This document contains no calculations or measurements, only machine-learned estimates of what each named method would give. Some random noise has been added.

For P on the O sublattice directly beside substitutional C on the O site in rutile GeO2, the pair binding energy (energy of the isolated neutral defects minus that of the neutral pair) expected from ML-estimated HSE06 is 2.76 eV.
We consider Te substituting for O and Sb substituting for Ti on neighbouring sites in rutile TiO2 (remark: all defects neutral), for which the ML-estimated HSE06 pair binding energy is -0.3 eV.
The value we adopt for the ML-estimated HSE06 binding energy (drop in energy from two distant neutral defects to one neutral pair) of a complex of one Hf atom in an interstitial position and a single Na interstitial at nearest-neighbour separation in In0.5Ga0.5As, with In and Ga in alternate (001) planes (the real alloy is mostly random) is 0.85 eV.
The defect-pair binding energy (all species neutral, positive for attraction) for interstitial vanadium with Te on the O sublattice as its nearest neighbour in wurtzite ZnO, according to ML-estimated HSE06, is 0.2 eV.
Density functional theory with ML-estimated HSE06 puts the pair dissociation energy (energy needed to split the neutral pair into isolated neutral defects) for one N atom in an interstitial position adjacent to one S atom in place of a host O atom in HfSiO4 at 0.25 eV.
At the ML-estimated HSE06 level, the binding energy for a single Sr atom replacing Y as a nearest neighbour of Mo substituting for Y in Y2O3 (Ia-3) (remark: all defects neutral) is 1.7 eV.
We consider an extra Cl atom between lattice sites with substitutional Sr on the Si site as its nearest neighbour in SiC (F-43m), for which the ML-estimated HSE06 defect binding energy (pair and separate parts all uncharged, positive means bound) is 2.0 eV.
ML-estimated HSE06 pairing energy (isolated neutral defects minus neutral pair, positive if bound) for the nearest-neighbour configuration of Mg occupying one Ga site and Bi on the Sb sublattice in GaSb (F-43m): 0.7 eV.
The neutral complex binding energy that ML-estimated HSE06 assigns to the nearest-neighbour configuration of an extra Al atom between lattice sites and an extra F atom between lattice sites in HfSiO4 is about 6.6 eV.
Note on the Al_Sr substitutional defect immediately neighbouring the N_O substitutional defect in SrTiO3: binding energy (energy released when two neutral defects form a neutral pair) with ML-estimated HSE06 is about 2.4 eV.
Within ML-estimated HSE06, the binding energy (cost of moving the two defects far apart, all species neutral) for Si2N2O (Cmc21) with an extra F atom between lattice sites sitting right next to Sb occupying one N site comes to about 0.74 eV.
Entry for monolayer WS2 containing a vacant S site and one Al atom in place of a host W atom as nearest neighbours: ML-estimated HSE06 pair binding energy (energy of the isolated neutral defects minus that of the neutral pair) = 1.1 eV.
Here the binding energy (drop in energy from two distant neutral defects to one neutral pair) for F on the O sublattice and a single Cr atom replacing Sc on neighbouring sites in Sc2O3 is given by ML-estimated HSE06 as about 0.9 eV.
The ML-estimated HSE06 prediction for the defect-pair binding energy (all species neutral, positive for attraction) of the nearest-neighbour configuration of the Cl-on-Sb substitution and Si at a site normally held by Ga in GaSb (F-43m) is 0.5 eV.
The ML-estimated HSE06 defect-pair binding energy (all species neutral, positive for attraction) for 3C-SiC containing one O atom in place of a host C atom and an extra Hf atom between lattice sites as nearest neighbours is 2.5 eV.
Result for the nearest-neighbour configuration of Nb on the Be sublattice and a single Au interstitial in wurtzite BeO (remark: all defects neutral), ML-estimated HSE06 level, binding energy: 2.64 eV.
